Properties predicted by machine learning for known or invented materials.

According to ML-r2SCAN+rVV10 with HSE06 band edges, the Sn(101)/single-layer GeSe junction (remark: this method failed a lab check) has an electron barrier of 0.9 eV. At the ML-r2SCAN+D3 level, amorphous Ga12Si16Se72 (remark: a learned potential made the glass) shows a predicted gap without tail states of 1.7 eV. At the ML-r2SCAN level, SrBPSe5 (P3_121) shows a static dielectric constant of 9. According to ML-r2SCAN+rVV10 with HSE06 band edges, the Pt(111)–KMgF3(110) (cubic perovskite type) interface has an electron barrier of 4.5 eV. According to ML-r2SCAN, Ta5Si3 on O-terminated diamond(001) has an interface energy of -2.1 J/m². At the ML-r2SCAN+rVV10 level, monolayer GaS on CoSi2(110) shows a unrelaxed work of separation of 0.4 J/m². According to an ML model of a dielectric-dependent hybrid with spin–orbit coupling, the β-Al0.75In0.5Ga0.75O3/β-AlIn0.25Ga0.75O3 heterojunction on a (010) β-AlGaO3 substrate (remark: this method failed a lab check) has an electron barrier from the first layer into the second of 0.8 eV. At the ML-r2SCAN level, Mg2Au7Cu2Bi (Cmmm) shows a plasma frequency of 5.4 eV.